Estimated by a model fitted to DFT

polar orthorhombic HfO2, single Li interstitial in the first coordination shell of the Al_Hf substitutional defect | estimated HSE06 (remark: shallow levels aren't counted) | ε(+1/0) − E_V 0.66 eV